Surrogate-model predictions

formula, space group, case, theory, remark, result
polar orthorhombic HfO2, -, "boron interstitial migration, 3- charge state", ML-predicted r2SCAN, -, migration barrier 1.39 eV
ZnSe, -, silicon–chlorine defect pair (Si(Zn)–Cl(Se)), ML-estimated HSE06, shallow levels aren't counted, (3+/+) charge transition level above the VBM 1.21 eV
wurtzite ZnO, P63mc, B on Zn's site next to Li on Zn's site, ML-HSE06, -, "binding energy E_b (E_F at the CBM, positive = bound) 0.63 eV"
θ-Al2O3, -, cobalt–rhenium defect pair (Co(i)–Re(Al)), surrogate HSE06, shallow levels aren't counted, (3+/2+) charge transition level above the VBM 1.81 eV